Approximate values from a learned model for materials that may not exist (not simulated directly).

The (010) surface of Gd2H2I3Br (P-1) (from the bulk band edges) was studied in ML-r²SCAN+rVV10, where its valence band maximum below the vacuum level equals 6.47 eV.

Within ML-HSE, Ag1 F1 O3 Se1(100) surface (I-4, no. 82) (from the bulk band edges) is found to have a valence band maximum below the vacuum level of 8.41 eV.

Within ML-r²SCAN, Cd1 Cu2 O4(101) surface (I4₁/a, no. 88) (from the bulk band edges) is found to have a valence band maximum below the vacuum level of 6.13 eV.

Within ML-HSE, F11 Fe1 Ga1 K2 Mo1(010) surface (P-1, no. 2) (from the bulk band edges) is found to have a valence band maximum below the vacuum level of 5.66 eV.

Within ML-HSE, Ca3 O4 Zn1(112) surface (P4/mmm, no. 123) (from the bulk band edges) is found to have a valence band maximum below the vacuum level of 4.83 eV.

Within ML-HSE, Ag1 S4 Sc1 Zr1(011) surface (Imma, no. 74) (from the bulk band edges) is found to have a valence band maximum below the vacuum level of 5.04 eV.

The (0001) surface of Ba2MnYb6O12 (R-3) (from the bulk band edges) was studied in ML-r²SCAN+U, where its valence band maximum below the vacuum level equals 2.91 eV.

Within ML-r²SCAN, Co2 Nb1 Sb2 Y1(010) surface (Pmn2₁, no. 31) (from the bulk band edges) is found to have a valence band maximum below the vacuum level of 3.81 eV.

Within ML-HSE, O11 Ti5 Zn1(100) surface (Pnma, no. 62) (from the bulk band edges) is found to have a valence band maximum below the vacuum level of 7.96 eV.

Hf3 O10 Pb4(001) surface (I4/mmm, no. 139) (from the bulk band edges) was studied in ML-r²SCAN, where its valence band maximum below the vacuum level equals 4.92 eV.

The (201) surface of As2Sr3 (Pnma) (from the bulk band edges) was studied in ML-r²SCAN+rVV10, where its valence band maximum below the vacuum level equals 3.03 eV.

Within ML-r²SCAN, I1 Na6 O5 P1(111) surface (F-43m, no. 216) (from the bulk band edges) is found to have a valence band maximum below the vacuum level of 4.72 eV.

Within ML-HSE, Cd1 Lu2 S4(001) surface (Pnma, no. 62) (from the bulk band edges) is found to have a valence band maximum below the vacuum level of 6.76 eV.

magnesium monosulfide(311) surface (Fm-3m, no. 225) (from the bulk band edges) was studied in ML-r²SCAN, where its valence band maximum below the vacuum level equals 5.82 eV.

Within ML-HSE, the (10-14) surface of La2SeF4 (R-3m) (from the bulk band edges) is found to have a valence band maximum below the vacuum level of 6.04 eV.

Within ML-r²SCAN, O11 Sb2 Te4(011) surface (P2₁/c, no. 14) (from the bulk band edges) is found to have a valence band maximum below the vacuum level of 5.98 eV.